Learned estimates of DFT results for known or invented materials (not simulated directly).

rhombohedral Lu6Y4Te15 in R-3c, no. 167 was studied in ML-DD-r2SCANH with spin-orbit coupling, where its predicted electronic band gap equals 1.79 eV.

Within ML-HSE06, triclinic Cs3Rb8Hg6PdI21 in P-1, no. 2 is found to have a predicted electronic band gap of 2.17 eV.

Sr2GaBiAu in P-3m1 was studied in ML-HSE06, where its predicted electronic band gap equals 0.00 eV.

C7H9Cl3GaN in P-1 was studied in ML-HSE06, where its predicted electronic band gap equals 4.93 eV.

Within ML-HSE06, KBeSiAgTe4 in C2 is found to have a predicted electronic band gap of 1.52 eV.

Ba3AlBi3 in Cmce was studied in ML-HSE06, where its predicted electronic band gap equals 0.77 eV.

Within ML-HSE06, monoclinic HfP2S8 in C2/m, no. 12 is found to have a predicted electronic band gap of 2.17 eV.

Within ML-HSE06, rhombohedral SrAu2TeO6 in R-3, no. 148 is found to have a predicted electronic band gap of 2.47 eV.